Estimates for ideal, clean interfaces

At the ML-predicted r2SCAN+rVV10 level, Fm-3m Ag(111) on P42/n Nb3Si(100) shows an ideal work of separation (W$_{sep}$) of 2.43 J/m². At the ML-predicted r2SCAN+rVV10 level, LaCu$_{2}$(10$\bar{1}$1) [P6/mmm] on BaAg$_{5}$(11$\bar{2}$1) [P6/mmm] shows an ideal work of separation (W$_{sep}$) of 1.76 J/m². At the ML-predicted r2SCAN+rVV10 level, HfW$_{2}$(110) [Fd$\bar{3}$m] on CoSi$_{2}$(110) [Fm$\bar{3}$m] shows an ideal work of separation (W$_{sep}$) of 5.27 J/m². At the ML-predicted r2SCAN+rVV10 level, Ni$_{3}$Si(100) [Pm$\bar{3}$m] on Hf(10$\bar{1}$0) [P6$_{3}$/mmc] shows an ideal work of separation (W$_{sep}$) of 5.13 J/m².